formula, symmetry, method, estimated band gap E_g [eV]
MgMn2Ni4Sn6, Cmmm, ML-r²SCAN, 0.00